Machine-learning estimates, not calculations

compound & space group & case & theory & remark & result \\
\hline
4H-SiC & - & Te at a site normally held by Si and substitutional Ti on the Si site side by side & ML-HSE06 & shallow levels aren't counted & +1/0 charge-state transition energy above the VBM 2.37 eV \\
monoclinic HfO2 & P21/c & first-neighbour pair formed by Mn on the Hf sublattice and the Ta-on-Hf substitution & ML-estimated HSE06 & shallow levels aren't counted & -2/-3 charge-state transition energy above the VBM 5.26 eV \\
monoclinic ZrO2 & P21/c & one Fe atom in place of a host Zr atom in the first coordination shell of La substituting for Zr & ML-HSE06 & shallow levels aren't counted & location of ε(0/-1) above the valence band edge 1.08 eV \\
theta-Al2O3 & C2/m & substitutional Cu on the Al sublattice paired with a V_O vacancy & estimated HSE06 & - & binding energy (positive if they attract) (Cu_Al(-1) + v_O(0) → Cu_Al–v_O(-1)) 2.27 eV \\